Machine-learning estimates, not calculations

Task: estimate the surrogate HSE06 result for Cl_i–B_C in diamond (carbon) (remark: shallow levels aren't counted).
Answer: ε(1−/0) − Ev 4.29 eV

Task: estimate the ML-estimated r2SCAN result for migration of the Br interstitial in corundum aluminium oxide (q = +3).
Answer: migration barrier 2.66 eV

Task: estimate the estimated HSE06 result for Zr_Hf–B_Hf in baddeleyite-type hafnium dioxide.
Answer: association energy for (B_Hf-Zr_Hf)• from B_Hf• + Zr_Hf× (positive means attraction) 0.08 eV

Q: What does ML-predicted HSE06 give for Sc_W–O_S in tungstenite (tungsten disulphide) (space group P63/mmc)?
A: The association energy for neutral pair from neutral constituents (positive means attraction) is 0.65 eV.

Task: estimate the surrogate HSE06 result for Be_C–B_C in 3C-silicon carbide.
Answer: association energy for neutral pair from neutral constituents (positive means attraction) 1.17 eV

Task: estimate the ML-predicted HSE06 result for In on Ga's site next to a vacancy of N in wurtzite GaN (space group P63mc).
Answer: association energy for EF at midgap (positive means attraction) 0.57 eV

Q: What does estimated HSE06 give for Te on Si's site next to interstitial Cu in diamond cubic Si (space group Fd-3m)?
A: The association energy for (Te_Si-Cu_i)•• from Te_Si• + Cu_i• (positive means attraction) is -0.11 eV.

Task: estimate the surrogate HSE06 result for Va_Sr–Hf_Sr in tetragonal strontium titanium oxide.
Answer: association energy for (Hf_Sr-Va_Sr)′ from Hf_Sr• + Va_Sr′′ (positive means attraction) 0.09 eV

Q: What does estimated HSE06 give for Na_Al–Cd_Al in aluminum nitride (AlN)?
A: The association energy for EF at the CBM (positive means attraction) is -1.05 eV.

Q: What does ML-estimated r2SCAN give for migration of the Y_Si–Va_Si pair in fluorite-type nickel disilicide?
A: The migration barrier is 2.09 eV.

Task: estimate the ML-estimated HSE06 result for Cu_i–Mo_In in cubic indium sesquioxide.
Answer: association energy for neutral pair from neutral constituents (positive means attraction) 0.12 eV

Q: What does surrogate HSE06 give for N_O–I_O in zinc(II) oxide (ZnO) (remark: shallow levels aren't counted)?
A: The ε(1+/2+) − Ev is 0.47 eV.